Machine-learning estimates

ML-r2SCAN+rVV10 gives CeSn2Cl8 [C2/m] a conduction-band density-of-states effective mass of 32 mₑ.

ML-r²SCAN predicts that CsAgAs2O6 [P2_1/c] has a conduction-band density-of-states effective mass of 0.49 mₑ.

ML-r²SCAN gives AgC6O2N2H5S [P2_1/c] a conduction-band density-of-states effective mass of 6.2 mₑ.

ML-r2SCAN+rVV10 predicts that NaBaBi [P-62m] has a conduction-band density-of-states effective mass of 0.111 mₑ.

ML-r²SCAN predicts that Zn3GaB6PO12 [R3m] has a conduction-band density-of-states effective mass of 0.53 mₑ.

ML-r2SCAN+rVV10 gives B9H4Cl3FO [P-1] a conduction-band density-of-states effective mass of 2.41 mₑ.

ML-r²SCAN predicts that Na2Sr5(PO4)4 [P-1] has a conduction-band density-of-states effective mass of 0.51 mₑ.

ML-r²SCAN predicts that Sr5Nb2O10 [Cmc2_1] has a conduction-band density-of-states effective mass of 1.72 mₑ.

ML-r²SCAN gives RbH2PO4 [P-1] a conduction-band density-of-states effective mass of 0.49 mₑ.

ML-r²SCAN gives Ca2Cu2Te3 [P-3m1] a conduction-band density-of-states effective mass of 0.95 mₑ.

ML-r²SCAN gives K2PuF7 [C2/c] a conduction-band density-of-states effective mass of 20.0 mₑ.

ML-r2SCAN+rVV10 predicts that BaSc2Ta2In6O18 [P-1] has a conduction-band density-of-states effective mass of 0.38 mₑ.

ML-r²SCAN gives TlNdF4 [I4_1/amd] a conduction-band density-of-states effective mass of 1.25 mₑ.

ML-r2SCAN+U predicts that Cr3Sb2O4F6 [P21] has a conduction-band density-of-states effective mass of 4.0 mₑ.

ML-r²SCAN predicts that CsRb2LuF6 [C2/m] has a conduction-band density-of-states effective mass of 0.53 mₑ.

ML-r2SCAN+rVV10 gives Li3Ac2BiS6 [Cm] a conduction-band density-of-states effective mass of 1.58 mₑ.

ML-r²SCAN predicts that KBaIrH6 [F-43m] has a conduction-band density-of-states effective mass of 1.54 mₑ.

ML-r2SCAN+rVV10 predicts that SrInTcRhCl12 [Pm] has a conduction-band density-of-states effective mass of 9.7 mₑ.

ML-r²SCAN predicts that Li7NbN4 [P1] has a conduction-band density-of-states effective mass of 2.01 mₑ.

ML-r²SCAN predicts that CoGa3O6 [P2_1/m] has a conduction-band density-of-states effective mass of 10.1 mₑ.

ML-r²SCAN gives BaPb2HgF8 [Pmmm] a conduction-band density-of-states effective mass of 1.10 mₑ.

ML-r²SCAN predicts that Hf2MgIrO6 [Fm-3m] has a conduction-band density-of-states effective mass of 2.59 mₑ.

ML-r²SCAN gives Y2Re6S11 [R-3c] a conduction-band density-of-states effective mass of 4.3 mₑ.

ML-r²SCAN predicts that Y9Ga8HSO23 [P-1] has a conduction-band density-of-states effective mass of 0.59 mₑ.